Estimated by a model fitted to DFT

Q: What does surrogate r²SCAN+rVV10 give for Pnma CaH2(011) on Cmce BaB2Se6(001)?
A: The work per unit area to separate the interface into two free surfaces is 0.42 J/m2.

Task: estimate the surrogate r²SCAN+rVV10 result for B20 PdGa (110) on a rhombohedral Al₄C₃ (0001) substrate (remark: this method failed a lab check: work of separation).
Answer: work per unit area to separate the interface into two free surfaces 1.38 J/m2

Task: estimate the surrogate r²SCAN+rVV10 result for Pm-3m PrCd(100) on F-43m ZnS(100) (remark: this method failed a lab check: work of separation).
Answer: work per unit area to separate the interface into two free surfaces 2.68 J/m2

Task: estimate the surrogate r²SCAN+rVV10 result for the SrMoO₃ (110)–Sr (111) interface (remark: this method has passed no lab check, and failed one on pairs that react).
Answer: reversible work per unit area to separate the interface into two free surfaces 1.55 J/m2

Q: What does surrogate r²SCAN+rVV10 give for P63/m Sr3GaN3(0001) on P-3m1 MgCl2(0001)?
A: The work per unit area to separate the interface into two free surfaces is 0.29 J/m2.

Q: What does surrogate r²SCAN+rVV10 give for tetragonal InGaSb₂ (001) [zincblende (100)] on a hexagonal BeO (112̄0) substrate?
A: The work per unit area to separate the interface into two free surfaces is 0.49 J/m2.

Q: What does surrogate r²SCAN+rVV10 give for F-43m AlP(100) on R-3m CuFeO2(01-12)?
A: The work per unit area to separate the interface into two free surfaces is 1.01 J/m2.

Q: What does surrogate r²SCAN+rVV10 give for Pm-3m NdZn(111) on P42/nmc Nb4O5(201)?
A: The work per unit area to separate the interface into two free surfaces is 2.03 J/m2.

Task: estimate the surrogate r²SCAN+rVV10 result for C2/m TaAs2(20-1) on P63/mmc PtSb(10-10).
Answer: work per unit area to separate the interface into two free surfaces 1.15 J/m2

Q: What does surrogate r²SCAN+rVV10 give for cubic FeRh (110) on a hexagonal Co (101̄0) substrate?
A: The work per unit area to separate the interface into two free surfaces is 4.85 J/m2.

Q: What does surrogate r²SCAN+rVV10 give for tetragonal MoSi₂ (001) on a hexagonal Ni₃N (0001) substrate?
A: The work per unit area to separate the interface into two free surfaces is 4.87 J/m2.

Task: estimate the surrogate r²SCAN+rVV10 result for Fm-3m ScB12(111) on Fm-3m NaI(100) (remark: this method failed a lab check: work of separation).
Answer: work per unit area to separate the interface into two free surfaces 0.38 J/m2

Task: estimate the surrogate r²SCAN+rVV10 result for Cmce CoGe2(110) on P4/n SrBr2(001) (remark: this method failed a lab check: work of separation).
Answer: work per unit area to separate the interface into two free surfaces 0.56 J/m2

Q: What does surrogate r²SCAN+rVV10 give for P-4m2 Ga2AsP(100) [zincblende (110)] on F-43m AlAs(110)?
A: The work per unit area to separate the interface into two free surfaces is 1.97 J/m2.

Task: estimate the surrogate r²SCAN+rVV10 result for the rutile-type GeO₂ (101)–Ta (110) interface (remark: this method failed a lab check: a work of adhesion's change between two substrates).
Answer: reversible work per unit area to separate the interface into two free surfaces 4.96 J/m2

Q: What does surrogate r²SCAN+rVV10 give for P42/mnm RuO2(101) on P-3m1 Ag2F(10-10)?
A: The work per unit area to separate the interface into two free surfaces is 1.32 J/m2.